Machine-learning estimates, not calculations

NaHF2(01-12) with a LaS(100) overlayer; estimated r²SCAN+rVV10 (remark: this method failed a lab check: work of separation); work of separation 0.6 J m-2